Machine-learning estimates, not calculations

With ML-r2SCAN+rVV10, we obtain for YGe(010)/BaMg2Sb2(0001) (remark: this method failed a lab check: work of separation) a separation work of 1.31 J/m2. With ML-r2SCAN+rVV10, we obtain for La2BiO2(101)/NbB2(10-11) a separation work of 1.29 J/m2.